Estimated by a model fitted to DFT

ML-predicted HSE06 run on silicon, complex of Ge at a site normally held by Si and Pt on the Si sublattice at nearest-neighbour separation (remark: shallow levels aren't counted) finished: thermodynamic charge transition level (+2/+1) from the valence band = 0.01 eV
ML-predicted HSE06 run on diamond-cubic Ge (space group Fd-3m), first-neighbour pair formed by a single Zn atom replacing Ge and the Ga_Ge substitutional defect (remark: shallow levels aren't counted) finished: position of the -2/-3 level above the VBM = 0.5 eV
surrogate HSE06 run on monoclinic HfO2 (space group P21/c), Mn on the Hf site paired with Sr in place of one Hf atom finished: binding energy (positive if they attract) (between neutral defects) = 1.06 eV
ML-r2SCAN run on ZnS, La interstitial carrying total charge +3, zinc-blende finished: migration energy = 1.31 eV
estimated HSE06 run on cubic Y2O3, single Fe interstitial paired with substitutional Ca on the Y site at nearest-neighbour distance finished: fixed-charge binding energy (q = -1) = 0.17 eV
surrogate HSE06 run on C (space group Fd-3m), complex of substitutional S on the C site and In substituting for C at nearest-neighbour separation finished: binding energy (Fermi level at the conduction band's bottom) = 0.81 eV
ML-estimated HSE06 run on zinc-blende AlAs, Cl interstitial in the first coordination shell of the Se-on-As substitution finished: binding energy of the neutral pair = 1.72 eV
surrogate r2SCAN run on crystalline InGaZnO4, with Ga and Zn ordered in rows, 0 state of Co interstitial finished: migration energy = 0.43 eV
ML-predicted HSE06 run on beta-Ga2O3 (space group C2/m), Mo at a site normally held by Ga as a nearest neighbour of Ag substituting for Ga finished: binding energy of the +3 complex = 0.35 eV
ML-estimated r2SCAN run on ZnO, interstitial Y atom in the +3 charge state, wurtzite finished: diffusion barrier = 1.23 eV
estimated HSE06 run on 4H-SiC (space group P63mc), Sb occupying one C site directly beside a vacancy left by a missing C atom finished: binding energy (positive if they attract) (Sb_C(+1) + v_C(+2) → Sb_C–v_C(+3)) = 0.6 eV
ML-predicted HSE06 run on anatase TiO2, O monovacancy directly beside an extra Fe atom between lattice sites finished: charge-conserving binding energy for v_O(+2) + Fe_i(+2) → v_O–Fe_i(+4) = -0.15 eV